# Output of a DFT surrogate for possibly hypothetical materials

[ML-HSE06] Cu2ZnGeTe4 in Pmn21, (110) surface, from the bulk band edges: ionisation energy = 5.0 eV
[ML-r²SCAN] BaGeO3 in No. 189, (10-10) surface plane, from the bulk band edges: ionisation energy = 5.3 eV
[ML-HSE06] Na3Li3La2Y2F18 in No. 58, (010) surface plane, from the bulk band edges: ionisation energy = 9.4 eV
[ML-HSE06] SrLaAgTe3 in No. 63, (130) surface plane, from the bulk band edges: ionisation energy = 4.7 eV
[ML-r²SCAN] KPu2Ag3O6 in P-43m, (210) surface, from the bulk band edges: ionisation energy = 4.1 eV
[ML-r2SCAN+rVV10] V4TcRuO14 in C2/c, (111) surface, from the bulk band edges: ionisation energy = 6.6 eV
[ML-HSE06] AgMg2ScS4 in No. 121, (101) surface plane, from the bulk band edges: ionisation energy = 6.8 eV
[ML-r²SCAN] CaY2TiO6 in No. 14, (11-1) surface plane, from the bulk band edges: ionisation energy = 5.9 eV
[ML-r²SCAN] BaHfSi3O9 in No. 188, (11-20) surface plane, from the bulk band edges: ionisation energy = 8.0 eV
[ML-r²SCAN] YMoN3 in No. 15, (001) surface plane, from the bulk band edges: ionisation energy = 6.4 eV
[ML-HSE06] CaBiVO5 in No. 61, (001) surface plane, from the bulk band edges: ionisation energy = 7.8 eV
[ML-HSE06] Tl3TaSe4 in No. 217, (100) surface plane, from the bulk band edges: ionisation energy = 6.3 eV
[ML-r²SCAN] Ba4B6O13 in P4bm, (110) surface, from the bulk band edges: ionisation energy = 4.9 eV
[ML-HSE06] Eu7Mg9FeH34 in No. 83, (211) surface plane, from the bulk band edges: ionisation energy = 4.0 eV
[ML-HSE06] CsK2BP2 in No. 15, (001) surface plane, from the bulk band edges: ionisation energy = 2.4 eV
[ML-HSE06] Sb2TeS2 in C2/m, (010) surface, from the bulk band edges: ionisation energy = 5.4 eV